A fitted model's guesses:

## Eu4As2O [I4/mmm, No. 139]
ML-r²SCAN+rVV10 results
states at Fermi level: 0.070 per eV per atom